Estimates, from a fitted model

For each compound: ML-estimated Debye characteristic temperature [K]; ML-estimated atomic volume [Å³]; ML-estimated room-temperature thermal conductivity [W/(cm K)]
In4ScPt is 220 21 0.310
EuCu13 is 310 13.2 0.90
CrIn is 290 18.1 0.079
HfReGa is 300 16.8 0.124
MnSbSe3 is 180 25 0.0147
Eu7Si3 is 190 32 0.0105
La3I10Cl3 is 140 38 0.0062
Dy1.8Ba7.2H8O (P-1) is 190 24 0.0378